Machine-learning estimates, not calculations

crystal; space group; system; functional; remark; result
HfO2; Pca21; Y on Hf's site next to interstitial Cr; surrogate HSE06; -; pairing energy for Fermi level at the host's own trapped hole's level (> 0 is attractive) 0.5 eV
Si; -; Cu_i-Sb_Si pair; ML-predicted HSE06; -; pairing energy for Sb_Si (q = +1) + Cu_i (q = +1) ⇌ (Sb_Si–Cu_i) (q = +2) (> 0 is attractive) -0.4 eV
3C-SiC; F-43m; Ag on C's site next to S on C's site; ML-estimated HSE06; -; pairing energy for Ag_C (q = -3) + S_C (q = +2) ⇌ (Ag_C–S_C) (q = -1) (> 0 is attractive) 2.17 eV
N2OSi2; Cmc21; Cu_i-Ti_Si pair; estimated HSE06; -; pairing energy for Ti_Si (q = 0) + Cu_i (q = -1) ⇌ (Ti_Si–Cu_i) (q = -1) (> 0 is attractive) 1.84 eV
C; Fd-3m; Ti migration by the interstitial mechanism, diamond-cubic, charge +1; ML-predicted r2SCAN; -; migration barrier 1.93 eV
α-Al2O3; R-3c; F on O's site next to Fe on Al's site; ML-estimated HSE06; shallow levels aren't counted; (2-/-) level relative to the valence band maximum 7.58 eV
β-N4Si3; -; Zr_Si-C_Si pair; ML-HSE06; -; pairing energy for C_Si (q = 0) + Zr_Si (q = 0) ⇌ (C_Si–Zr_Si) (q = 0) (> 0 is attractive) 0.73 eV
GaN; -; diffusion of interstitial S, 2+ charge state; ML-r2SCAN; -; migration barrier 1.32 eV
monoclinic ZrO2; P21/c; Be on Zr's site next to Y on Zr's site; estimated HSE06; -; pairing energy for Be_Zr (q = -2) + Y_Zr (q = -1) ⇌ (Be_Zr–Y_Zr) (q = -3) (> 0 is attractive) -0.05 eV
α-BeO; -; Y_Be-Se_O pair; surrogate HSE06; -; pairing energy for EF at the CBM (> 0 is attractive) 1.43 eV
fluorite CaF2; -; Si_Ca-Ag_Ca pair; ML-estimated HSE06; -; pairing energy for Ag_Ca (q = +1) + Si_Ca (q = +2) ⇌ (Ag_Ca–Si_Ca) (q = +3) (> 0 is attractive) 0.14 eV
Ge; -; Na_i-B_Ge pair; surrogate HSE06; -; pairing energy for B_Ge (q = -1) + Na_i (q = +1) ⇌ (B_Ge–Na_i) (q = 0) (> 0 is attractive) 0.26 eV